Values estimated by a neural network for materials that may not exist (not calculations)

[ML-r2SCAN, quasi-harmonic to first order] MgSc4TlB6 (R3m): αV/3 at 300 K (r2SCAN) = 10 ppm/K
[ML-r2SCAN, quasi-harmonic to first order] NiSe (P63/mmc): αV/3 at 300 K (r2SCAN) = 14 ppm/K
[ML-r2SCAN, quasi-harmonic to first order] MgTiN2 (No. 33): αV/3 at 300 K (r2SCAN) = 4 ppm/K
[ML-r2SCAN, quasi-harmonic to first order] LaAuBi (No. 216): αV/3 at 300 K (r2SCAN) = 16 ppm/K
[ML-r2SCAN, quasi-harmonic to first order] UHfN2 (No. 141): αV/3 at 300 K (r2SCAN) = 6 ppm/K
[ML-r2SCAN, quasi-harmonic to first order] CaSc12B5C16 (P21/c): αV/3 at 300 K (r2SCAN) = 7 ppm/K
[ML-r2SCAN] Cr2Te (No. 194): direction-averaged coefficient of linear thermal expansion (CLTE) at 300 K = 19 ppm/K
[ML-r2SCAN, quasi-harmonic to first order] Y2AgZn7 (No. 115): αV/3 at 300 K (r2SCAN) = 16 ppm/K
[ML-r2SCAN, quasi-harmonic to first order] Mg4ZnHg3O8 (P-1): αV/3 at 300 K (r2SCAN) = 11 ppm/K
[ML-r2SCAN, quasi-harmonic to first order] HoHf3Ni4Sn2B4 (P6/mmm): αV/3 at 300 K (r2SCAN) = 9 ppm/K
[ML-r2SCAN] CuBS2 (No. 111): direction-averaged coefficient of linear thermal expansion (CLTE) at 300 K = 9 ppm/K
[ML-r2SCAN, quasi-harmonic to first order] Rb2BaHfO4 (P42/mbc): αV/3 at 300 K (r2SCAN) = 13 ppm/K
[ML-r2SCAN+rVV10, quasi-harmonic to first order] GeMoRu (R3): αV/3 at 300 K (r2SCAN) = 6 ppm/K
[ML-r2SCAN, quasi-harmonic to first order] Y2Fe3Si4 (No. 72): αV/3 at 300 K (r2SCAN) = 10 ppm/K
[ML-r2SCAN, quasi-harmonic to first order] Ba10Ca8Np2Os7O51 (No. 149): αV/3 at 300 K (r2SCAN) = 9 ppm/K
[ML-r2SCAN, quasi-harmonic to first order] Y6Cu16Al7 (No. 225): αV/3 at 300 K (r2SCAN) = 13 ppm/K
[ML-r2SCAN, quasi-harmonic to first order] Ca8Al2Si (Immm): αV/3 at 300 K (r2SCAN) = 17 ppm/K
[ML-r2SCAN, quasi-harmonic to first order] Zn3Ta2S8 (No. 64): αV/3 at 300 K (r2SCAN) = 9 ppm/K
[ML-r2SCAN] YSiBO5 (No. 14): direction-averaged coefficient of linear thermal expansion (CLTE) at 300 K = 5 ppm/K
[ML-r2SCAN, quasi-harmonic to first order] Cu3IrPd3RhAu4 (No. 160): αV/3 at 300 K (r2SCAN) = 13 ppm/K
[ML-r2SCAN+rVV10, quasi-harmonic to first order] Ni5PdS4 (C2): αV/3 at 300 K (r2SCAN) = 11 ppm/K
[ML-r2SCAN+rVV10, quasi-harmonic to first order] SbAs7 (P4/nmm): αV/3 at 300 K (r2SCAN) = 13 ppm/K
[ML-r2SCAN, quasi-harmonic to first order] Cu3Ni2C17 (No. 25): αV/3 at 300 K (r2SCAN) = 7 ppm/K
[ML-r2SCAN] V4Sb2O15 (P-3m1): direction-averaged coefficient of linear thermal expansion (CLTE) at 300 K = 6 ppm/K
[ML-r2SCAN+rVV10] CdHg7Sb4Se14 (No. 2): direction-averaged coefficient of linear thermal expansion (CLTE) at 300 K = 13 ppm/K
[ML-r2SCAN] Hf28Zr4U8C35O5 (No. 166): direction-averaged coefficient of linear thermal expansion (CLTE) at 300 K = 6 ppm/K
[ML-r2SCAN, quasi-harmonic to first order] NaCl-type palladium monocarbide: αV/3 at 300 K (r2SCAN) = 10 ppm/K
[ML-r2SCAN, quasi-harmonic to first order] Sc2Zr3Co2 (No. 12): αV/3 at 300 K (r2SCAN) = 9 ppm/K
[ML-r2SCAN, quasi-harmonic to first order] Ni2GaGe (No. 11): αV/3 at 300 K (r2SCAN) = 13 ppm/K
[ML-r2SCAN, quasi-harmonic to first order] Fe2Pd6Ga (Fmmm): αV/3 at 300 K (r2SCAN) = 13 ppm/K
[ML-r2SCAN+rVV10, quasi-harmonic to first order] SrSiP2 (No. 2): αV/3 at 300 K (r2SCAN) = 11 ppm/K
[ML-r2SCAN, quasi-harmonic to first order] Cr3Cu2NiPd12 (No. 69): αV/3 at 300 K (r2SCAN) = 13 ppm/K